A machine-learned model estimated all of the following values to approximate the stated functional; they are not calculations or measurements. Some random noise has been added.

The ML-r2SCAN data give the relaxed work of separation (cost per unit area of detaching the film, with the impurity on the more favourable face) for Al(001) on aluminium diboride-type MgB2(10-11) with a sheet density of 1.0e15 O atoms per cm² trapped beneath the film (remark: not checked against measurements) as 1.1 J/m².
What does ML-HSE06 give for the binding energy (energy released when two neutral defects form a neutral pair) of the 1NN complex of Si at a site normally held by Ge with an extra Cl atom between lattice sites in germanium? 0.43 eV.
We report the ML-r2SCAN relaxed work of separation (cost per unit area of detaching the film, with the impurity on the more favourable face) for the Pt(001)/lithium niobate-type LiNbO3(11-20) junction incorporating an amount of O equivalent to 3/4 ML (remark: not checked against measurements) as 0.5 J/m2.
In the ML-r2SCAN+rVV10 description of Pb(111) on β-YF3-type YF3(111) with 4.2 atoms/nm² of Cl trapped beneath the film (remark: this method failed a lab check: a work of adhesion's change between two substrates), the interfacial work of separation is 0.45 J/m².
According to ML-r2SCAN, the best-site segregation energy for substitutional Sb on the Si site at the junction of V3Ge and Si(111) (remark: an idealized interface) equals -0.4 eV.
ML-HSE06 puts the neutral binding energy (referenced to the two isolated neutral defects, positive if pairing is favoured) for the Y-on-Ge substitution in the first coordination shell of substitutional N in germanium at 2.95 eV.
The value we adopt for the ML-HSE06 neutral-state binding energy of an extra Fe atom on the monolayer in the first coordination shell of vanadium at a site normally held by Mo in monolayer MoSe2 is about 2.2 eV.
What does ML-r2SCAN give for the interface segregation energy (referenced to the dopant inside the semiconductor, negative if the best interface site attracts it) of a single Ag interstitial at the buried interface of Y5Si3 (Mn5Si3 type)-covered Ge(001) (remark: an idealized interface)? -3.3 eV.
For the binding energy of the added interstitial for interstitial B bound to the N4V complex in germanium (remark: all defects neutral), the ML-HSE06 value is 3.69 eV.
For rutile TiO2 containing interstitial H and As on the Ti sublattice as nearest neighbours, the ML-HSE06 pairing energy (isolated neutral defects minus neutral pair, positive if bound) is 0.9 eV.
We consider the Ir(111)/B-ended aluminium diboride-type VB2(0001) interface after the addition of O at 0.56 monolayer coverage (remark: not checked against measurements), for which the ML-r2SCAN relaxed work of separation (cost per unit area of detaching the film, with the impurity on the more favourable face) is about 0.2 J/m2.
